Approximate values from a learned model for materials that may not exist (not simulated directly).

compound  method  remark  energy of formation [eV per atom]
amorphous Si₂₁.₄Ti₁₆.₈O₃₂.₈N₂₉.₁  ML-r2SCAN+rVV10  a learned potential made the glass  -2.2
amorphous nickel-iron-strontium-niobium (55 at.% Ni, 22 at.% Fe, 17 at.% Sr and 6 at.% Nb)  ML-DFT-r2SCAN  a learned potential made the glass  0.1
amorphous tantalum-carbon-hydrogen (64 at.% Ta, 33 at.% C and 3 at.% H, ρ = 2.501 g/cm³)  ML-r2SCAN+rVV10  a learned potential made the glass  -0.1
amorphous Fe33Co50B10C7  ML-DFT-r2SCAN  a learned potential made the glass  0.1